ML-r2SCAN predicts that Ir3Ti on amorphous ZrO2 with 7 O/nm² between them (remark: a learned potential made the glass) has an unrelaxed work of adhesion of 3.54 J m-2.
ML-r2SCAN+rVV10 gives non-crystalline In14Sb16Te51S19 (remark: a learned potential made the glass) an energy of formation from the elements of -0.18 eV per atom.
ML-r2SCAN+rVV10 predicts that P21/m Nb2Se3(10-1) on P63/mmc Ru(10-11), fit 3 (remark: this method failed a lab check) has a work of separation W_sep of 1.99 J m-2.
ML-r2SCAN gives YPt2 on AlGaN2(10-10) an interfacial energy of 0.95 J m-2.
ML-r2SCAN with HSE06 band edges gives GdB2 deposited on InGaP2(110) (remark: this method failed a lab check; 4f levels left out) a ΦBn of 0.74 eV.
ML-r2SCAN predicts that Zr5VSi4 [P4/m] has a bare plasma frequency ωpl of 2.18 eV.
ML-r2SCAN+rVV10 predicts that Ge2ReI6 [#148] has an estimated bandgap energy of 1.33 eV.
ML-HSE06 gives the (51-1) surface of Fr3ScS3 [C2/m] (from the bulk band edges) a valence band maximum below the vacuum level of 4.36 eV.
ML-r2SCAN and PBEsol+U predicts that Cu3Ag2AuSe6O24 [#12] has a total (electronic + ionic) dielectric constant of 10.3.
ML-r2SCAN gives SbSiO3 [#12] a hole effective mass of 0.75 m_e.
an ML model of a learned potential gives non-crystalline Ga36Ge17As23Te24 a mass density (ρ) of 5.05 g/cm3.
ML-r2SCAN+rVV10 gives BaYAuTe2S [#63] a bulk modulus B of 50.9 GPa.
ML-r2SCAN+rVV10 gives a SiC(110) (F-43m)/TaO2(100) junction (remark: this method failed a lab check) a work of separation W_sep of 2.72 J m-2.
ML-r2SCAN gives one cobalt and one zinc atom with their lattice sites swapped in SrCoZn [#12] (charge: 0) a formation energy of a close antisite pair of 0.27 eV.
ML-r2SCAN predicts that CaNiCu4 [R-3m] has a bulk resistivity at room temperature of 8.7 μΩ cm.
ML-r2SCAN predicts that one gallium and one iron atom with their lattice sites swapped in Sr16Zn2Ga6Fe [#47] (charge: 0) has a formation energy of a close antisite pair of 0.18 eV.